Estimated by a model fitted to DFT

formula & method & remark & work of separation [J/m²] \\
\hline
cubic TaN (100)/Cs$_{2}$PtC$_{2}$ (11-20) interface & ML-r²SCAN+rVV10 & this method failed a lab check: work of separation & 1.1 \\
WSi$_{2}$ (110)/LaMg (110) interface & ML-r²SCAN+rVV10 & - & 2.8 \\
cubic C (111)/OsSb$_{2}$ (010) interface & ML-r²SCAN+rVV10 & - & 3.1 \\
PbI$_{2}$ (0001) [4H polytype]/Sb$_{2}$S$_{3}$ (100) interface & ML-r²SCAN+rVV10 & - & 0.2 \\
PtIn$_{2}$ (110)/NdPt$_{2}$ (110) interface & ML-r²SCAN+rVV10 & - & 2.4 \\
Zn (0001)/NaF (001) & ML-r²SCAN+rVV10 & this method failed a lab check: a work of adhesion's change between two substrates & 0.3 \\
VB (010)/Ti$_{3}$InN (111) interface & ML-r²SCAN+rVV10 & - & 4.4 \\
Ag$_{2}$SO$_{4}$ (011)/K$_{2}$Te (110) interface & ML-r²SCAN+rVV10 & - & 1.1 \\
WSi$_{2}$ (101)/Al (111) interface & ML-r²SCAN+rVV10 & - & 2.4 \\
Mg (10-11)/BaMg$_{2}$Sb$_{2}$ (10-11) interface & ML-r²SCAN+rVV10 & this method failed a lab check: work of separation & 0.7 \\
SrS$_{2}$ (112)/LaInO$_{3}$ (100) interface & ML-r²SCAN+rVV10 & - & 1.4 \\
Nb$_{4}$AlC$_{3}$ (0001)/RbSmO$_{2}$ (10-14) interface & ML-r²SCAN+rVV10 & this method failed a lab check: work of separation & 1.2 \\
F-43m InP(111)A on I222 Ag2BaSnSe4(010) & ML-r²SCAN+rVV10 & - & 1 \\
P42/mnm RuO2(110) on R-3m Y2C(0001) & ML-r²SCAN+rVV10 & - & 4.8 \\
Ru (0001)/Ni$_{2}$Si (100) interface & ML-r²SCAN+rVV10 & - & 4.4 \\
Li$_{2}$Te (111)/K$_{2}$PdCl$_{4}$ (111) interface & ML-r²SCAN+rVV10 & - & 0.3 \\
Cmcm La3TaO7(001) on Pnma GdGaO3(001) & ML-r²SCAN+rVV10 & - & 2 \\
P63/mmc Os(0001) on Fm-3m Ba2MgWO6(111) & ML-r²SCAN+rVV10 & this method failed a lab check: work of separation & 1.5 \\
AgMg(110) on LaPO4(001) (monazite structure) & ML-r²SCAN+rVV10 & this method failed a lab check: a work of adhesion's change between two substrates & 0.8 \\
I4/mmm Hf3Te2(001) on I4/m Zr5Te4(110) & ML-r²SCAN+rVV10 & - & 0.6 \\
P4/nmm PrOI(001) on I-42m Cu2ZnGeSe4(001) & ML-r²SCAN+rVV10 & - & 0.3 \\
ZrB$_{12}$ (100)/Cu$_{3}$Ge (001) interface & ML-r²SCAN+rVV10 & - & 2.6 \\
I4/mcm Mo5Si3(101) on I4/mcm Ir3Si(101) & ML-r²SCAN+rVV10 & - & 4.8 \\
Pb (001)/SnO2-terminated BaSnO$_{3}$ (001) & ML-r²SCAN+rVV10 & this method failed a lab check: a work of adhesion's change between two substrates & 1 \\